Rough figures, taken from calculations and perturbed at random

| Formula | System | Method | Remark | Pairing energy (Fermi level at the host's own trapped hole's level, positive = bound) [eV] |
|---|---|---|---|---|
| monoclinic hafnia | Sr(Hf)-La(Hf) pair | approximate HSE06 | the host may rearrange around La_Hf–Sr_Hf(0); the host may rearrange around La_Hf(+2); the host may rearrange around Sr_Hf(+2) | -0.05 |